Approximate values: calculated results with some random noise added.

Note on B on Si's site next to a vacancy of Si in 4H-SiC (P63mc) (remark: B_Si–v_Si(+1) can rearrange into a lower defect; B_Si–v_Si(0) can rearrange into a lower defect; B_Si–v_Si can rearrange into a lower defect; at or just beyond a band edge in HSE06): (+/0) charge transition level above the VBM with approximate HSE06 is about -0.67 eV.
The approximate HSE06 prediction for the (-/2-) charge transition level above the VBM of Li on Ga's site next to Mn on Ga's site in wurtzite GaN (P63mc) is about 1.98 eV.
Within the approximate r2SCAN approximation, the (+/0) charge transition level above the VBM for a sulfur-site vacancy paired with a rhenium-on-tungsten substitution in 2H-tungsten disulfide takes the value 0.07 eV.
Result for a magnesium-on-silicon substitution paired with an aluminum-on-silicon substitution in 4H-silicon carbide, approximate r2SCAN level, (0/-) charge transition level above the VBM: about 0.01 eV.
Estimated (2+/+) charge transition level above the VBM for Ti on Hf's site next to interstitial Li in monoclinic HfO2 (P21/c) (approximate HSE06): about 0.23 eV.
Our approximate r2SCAN estimate of the (+/0) charge transition level above the VBM for an iron-on-gallium substitution in monoclinic gallium oxide is about 0.3 eV.
The approximate r2SCAN data give the (0/-) charge transition level above the VBM for Mo on W's site next to a vacancy of W in 2H-WS2 (P63/mmc) as about 0.52 eV.
The (0/-) charge transition level above the VBM that approximate HSE06 assigns to a nitrogen-on-oxygen substitution paired with a nitrogen-on-oxygen substitution in α-quartz silica (remark: the host may rearrange around N_O–N_O(0); N_O–N_O(0) may not be converged) is about 5.3 eV.
The approximate PBE0 value of the (0/3-) charge transition level above the VBM for a zirconium-on-hafnium substitution paired with a fluorine-on-oxygen substitution in HfO2 (hafnium oxide) (Pca2_1, #29) (remark: some electrons of F_O–Zr_Hf(-3) may be the host's own) is about 5.94 eV.
For an aluminum-on-silicon substitution in zircon-type hafnium silicate, the (+/0) charge transition level above the VBM at the approximate PBE0 level of theory is 0.64 eV.
Within approximate HSE06, the (-/2-) charge transition level above the VBM for a zirconium-on-aluminum substitution paired with a lanthanum-on-aluminum substitution in alpha-alumina (remark: some electrons of La_Al–Zr_Al(-2) may be the host's own) comes to about 8.27 eV.
The short answer is that the approximate PBE0 (0/-) charge transition level above the VBM for B on Si's site next to a vacancy of O in Si2N2O (Cmc21) is 3.98 eV.
For an aluminum-site vacancy paired with a beryllium-on-aluminum substitution in zincblende aluminum arsenide (F-43m, #216) (remark: Be_Al–v_Al can rearrange into a lower defect), the approximate HSE06 (3-/4-) charge transition level above the VBM is 2.3 eV.
Applied to interstitial oxygen paired with a germanium-on-lanthanum substitution in hexagonal lanthanum oxide, approximate PBE0 gives the (+/-) charge transition level above the VBM as about 1.92 eV.
The approximate r2SCAN number for the (5+/4+) charge transition level above the VBM of a nitrogen-on-oxygen substitution paired with a fluorine-on-oxygen substitution in ferroelectric orthorhombic hafnium oxide (remark: F_O–N_O(+5) may not be converged) is 0.27 eV.
The (-/2-) charge transition level above the VBM for a titanium-on-zirconium substitution paired with a lanthanum-on-zirconium substitution in baddeleyite (zirconia), according to approximate r2SCAN, is 3.7 eV.
